Estimated by a model fitted to DFT

hexagonal La(0001) on a trigonal Ta2C(10-10) substrate
functional: surrogate r²SCAN+rVV10
work of separation: 3.96 J/m²

hexagonal Pd2Si(11-21) on a rhombohedral KLaTe2(01-12) substrate
functional: surrogate r²SCAN+rVV10
remark: this method failed a lab check: work of separation
work of separation: 0.93 J/m²

antifluorite Li2O(111) on a monoclinic Ta2O5(100) substrate
functional: surrogate r²SCAN+rVV10
work of separation: 1.07 J/m²

trigonal CaMg2As2(10-11) on a monoclinic TiS3(001) substrate
functional: surrogate r²SCAN+rVV10
work of separation: 0.5 J/m²